compound; theory; remark; effective work function [eV]
largely disordered WY on top of a-HfO2; ML-r²SCAN; "a learned potential made the glass; this method failed a lab check"; 3.4